# Predictions of a model fitted to DFT for materials that may not exist

At the ML-r2SCAN+rVV10 level, orthorhombic TiBaSe₃ (001) (space group Pnma) (from the bulk band edges) shows an electron affinity (EA) of 5.07 eV.